Estimates, from a fitted model

# ML-estimated thermal conductivity κ [W/(m K)]; ML-estimated Young modulus [GPa]; ML-estimated Debye temperature [kelvin]
cadmium zinc telluride (Cd₀.₇₉Zn₀.₂₁Te): 2.48 42 170
K2V4Pd3O14: 3.06 53 297
Cs₂Al₂P₂O₇: 1.81 58 329
RbBiSeO: 0.72 43 167
rhombohedral potassium aluminum telluride (KAlTe₂) (R-3m): 1.21 30 169
Ni4GaAl3: 67 170 438
cubic molybdenum manganese oxide (MoMn₂O₄) (Fd-3m): 4.25 110 420
zirconium nitride (Zr₃N₂): 20.7 270 466
scandium aluminum nitride (Sc₀.₁₃Al₀.₈₇N): 8.5 270 846
Sm₂Yb₂Lu₂Te₆O₂₁: 1.87 110 321
SrH6SO7: 1.06 37 347
Na3Cr4Ga3Se12: 1.28 48 216
SrSi4O9: 2.53 170 633
GdSi₂HO₆: 2.78 120 487
R-3m MnFeO2: 5.0 140 459
MgSiCO5: 3.74 130 640
Mg₂Ge₀.₁₄Si₀.₈₆: 4.39 110 560
calcium tin chloride (CaSn₂Cl₆): 0.67 27 189
AuI3: 0.71 18 104
orthorhombic Ga-Cu compound Ga₃Cu₅ (Pbam): 76 130 346
beryllium aluminum chromium oxide (BeAl₁.₉₈Cr₀.₀₂O₄): 28.6 400 1045
Pr3Al5O12: 7.7 250 619
PFeO₂: 6.4 130 492
Sb₂Te₃S₃F₁₂: 0.83 22 172